Machine-learning estimates, not calculations

estimated HSE06 gives Zn at a site normally held by Si next to the Ti-on-C substitution in 3C-SiC a binding energy (positive if they attract) (Ti_C(+2) + Zn_Si(0) → Ti_C–Zn_Si(+2)) of 2.27 eV.

surrogate HSE06 predicts that the S_O-W_Al complex in alpha-Al2O3 [R-3c] (remark: shallow levels aren't counted) has a 0/-1 ionization level above the VBM of 6.42 eV.

estimated HSE06 gives the Ba_Hf-Sr_Hf complex in monoclinic HfO2 [P21/c] (remark: shallow levels aren't counted) a 0/-2 level below the conduction band minimum of 4.14 eV.